- amorphous HfTeS (atomic ratio Hf:Te:S = 24:36:40): ML-r2SCAN+rVV10 (remark: a learned potential made the glass) Young's modulus 32.2 GPa